Within ML-r²SCAN, Ac2Y2Cu2Sn3S11 (Ama2, orthorhombic) (at a temperature of 300 K) is found to have a kL (no isotope scattering) of 0.72 W/mK.
Within ML-r2SCANh, In4GeO8 (C2/m, monoclinic) is found to have a clamped-ion dielectric permittivity ε(∞) of 3.82.
the interface of InP with Al0.6875Ga0.3125As0.25Sb0.75 on InAs(001) was studied in ML-HSE06 + SOC (remark: this method failed a lab check), where its barrier height for electrons going from InP to Al0.6875Ga0.3125As0.25Sb0.75 equals 0.84 eV.
RbMnP2S7 (C2, monoclinic) was studied in ML-r2SCAN+rVV10, from the Fermi surface, where its average unscreened plasma frequency equals 0.70 eV.
hexagonal InGaO3(10-12) on top of orthorhombic CsS(010) was studied in ML-r2SCAN+rVV10 with HSE06 band edges, where its barrier height for holes going from InGaO3 to CsS equals -2.80 eV.
Within ML-r²SCAN, a dilute solid solution of oxygen in Ir (Fm-3m, cubic) is found to have a dissolution energy from the elemental solute of 1.88 eV.
Within ML-r²SCAN, ScIn3 on InAlAs2(110) is found to have an interfacial energy σ of 0.35 J/m^2.
A Sm_Sr center in Sr3AlP3 (Cmce, orthorhombic) was studied in ML-r2SCAN+rVV10 with HSE06 band edges (remark: further charges may be stable; 4f levels left out), where its (+1/0) charge transition level above the VBM equals 1.75 eV.
A F_O center in SrTeO3 (P21/m, monoclinic) (Δμ at the growth limit of lowest defect ΔHf) was studied in ML-r2SCAN with HSE06 band edges (remark: further charges may be stable), where its E_form (EF at midgap) equals 0.81 eV.
the PtFeVO6 (0001) surface (P312, trigonal) was studied in ML-r2SCAN+U, where its E_surf equals 0.85 J/m^2.
Within ML-r2SCAN with HSE06 band edges, CuS2 in contact with AlGaSb2(110) (remark: this method failed a lab check) is found to have an electron injection barrier of 0.44 eV.
In0.5Ga0.5P/Al0.1875Ga0.8125As0.0625P0.9375 on AlAs(001) was studied in ML-HSE06 + SOC (remark: this method failed a lab check), where its barrier height for electrons going from In0.5Ga0.5P to Al0.1875Ga0.8125As0.0625P0.9375 equals -0.15 eV.
The (115) surface of Er2Co3Pd15 (P4/mmm) was studied in ML-r²SCAN, where its E_surf equals 1.60 J/m^2.
Ge30.2Mg6.2O57.9N5.7 glass was studied in an ML model of a learned potential, where its mass density equals 3.51 g/cm^3.
Al18.8Si15.6Nb1.8O63.8 glass was studied in ML-r2SCAN+rVV10 (remark: a learned potential made the glass), where its mass density equals 2.79 g/cm^3.
an orthorhombic LaRh(001) contact on orthorhombic LaFeO3(100) was studied in ML-r2SCAN+rVV10 with HSE06 band edges (remark: this method failed a lab check), where its electron injection barrier equals 1.08 eV.